Neural-network predictions (not first-principles results)

When LaCu3Ag2 [P6/mmm] is calculated with ML-r2SCAN, the bulk resistivity at room temperature is 20.9 μΩ-cm. We ran ML-r2SCAN on Au1 Cu12 Ga3 [P4/mmm] and found that its bulk resistivity at room temperature is 5.8 μΩ-cm. We ran ML-r2SCAN on Al1 Er4 S2 [Cmcm] and found that its bulk resistivity at room temperature is 91 μΩ-cm. We ran ML-r2SCAN on Co3 Ge1 Ir1 La4 [P-3m1] and found that its bulk resistivity at room temperature is 105 μΩ-cm. When Ag1 Cr3 Mn1 Rh9 [P-42_1m] is calculated with ML-r2SCAN, the bulk resistivity at room temperature is 31.3 μΩ-cm. We ran ML-r2SCAN on Be13 Er1 [Fm-3c] and found that its bulk resistivity at room temperature is 12.6 μΩ-cm. When Cu2Se [P4/nmm] is calculated with ML-r2SCAN, the bulk resistivity at room temperature is 42.4 μΩ-cm. When Ir1 Mg1 Ni1 [P-62m] is calculated with ML-r2SCAN, the bulk resistivity at room temperature is 25.4 μΩ-cm. We ran ML-r2SCAN on Mn1 Pt5 Sc1 [P4/mmm] and found that its bulk resistivity at room temperature is 15.6 μΩ-cm. We ran ML-r2SCAN on Pd1 Si1 Ti4 [P4/mmm] and found that its bulk resistivity at room temperature is 38.5 μΩ-cm. We ran ML-r2SCAN on Ta7 W5 [P4/mmm] and found that its bulk resistivity at room temperature is 10.1 μΩ-cm. We ran ML-r2SCAN on Ni21 Zr8 [P-1] and found that its bulk resistivity at room temperature is 60 μΩ-cm. We ran ML-r2SCAN on Au1 Pd2 V1 [P4/mmm] and found that its bulk resistivity at room temperature is 21.1 μΩ-cm. We ran ML-r2SCAN on AgMg [Pm-3m] and found that its bulk resistivity at room temperature is 3.62 μΩ-cm. We ran ML-r2SCAN on Ca1 Ga2 Os6 Sc6 Sr1 Ti2 [P4mm] and found that its bulk resistivity at room temperature is 27.7 μΩ-cm. When YSc2AgN [P4/mmm] is calculated with ML-PBEsol, the bulk resistivity at room temperature is 47 μΩ-cm. We ran ML-r2SCAN on S4 Sn1 [P4/mbm] and found that its bulk resistivity at room temperature is 54 μΩ-cm. When Y7Mg2Co2Sn7I8 [P4/nmm] is calculated with ML-PBEsol, the bulk resistivity at room temperature is 44.0 μΩ-cm. When Y2NbGaGe5 [Amm2] is calculated with ML-r2SCAN, the bulk resistivity at room temperature is 51 μΩ-cm. When Mg3Cr2Ni15Sn2 [P4/nmm] is calculated with ML-r2SCAN, the bulk resistivity at room temperature is 45.6 μΩ-cm. We ran ML-r2SCAN on Au2 Bi1 In2 [Cmc2_1] and found that its bulk resistivity at room temperature is 35.2 μΩ-cm. We ran ML-r2SCAN on Bi3 S4 [Fd-3m] and found that its bulk resistivity at room temperature is 157 μΩ-cm. We ran ML-r2SCAN on As2 Pt1 [P321] and found that its bulk resistivity at room temperature is 31.5 μΩ-cm. We ran ML-r2SCAN on Ir3CdC [Pm-3m] and found that its bulk resistivity at room temperature is 30.2 μΩ-cm. We ran ML-r2SCAN on C1 Ga3 Ti3 [Cmcm] and found that its bulk resistivity at room temperature is 68 μΩ-cm. When C4 Mo1 Ti4 [I4/m] is calculated with ML-r2SCAN, the bulk resistivity at room temperature is 31.7 μΩ-cm. When Er6Al3Zn3Cu2 [Amm2] is calculated with ML-r2SCAN, the bulk resistivity at room temperature is 82 μΩ-cm. We ran ML-r2SCAN on Au7 W1 [P-6m2] and found that its bulk resistivity at room temperature is 20.4 μΩ-cm. We ran ML-r2SCAN on TbFeSi2 [P21/m] and found that its bulk resistivity at room temperature is 39.0 μΩ-cm. When GdCr5Au4 [P4/m] is calculated with ML-r2SCAN, the bulk resistivity at room temperature is 47 μΩ-cm. When Cu1 Hf1 Ta1 Te5 [R3m] is calculated with ML-r2SCAN, the bulk resistivity at room temperature is 113 μΩ-cm. When Al3 Ga1 Pd2 [P6/mmm] is calculated with ML-r2SCAN, the bulk resistivity at room temperature is 12.2 μΩ-cm.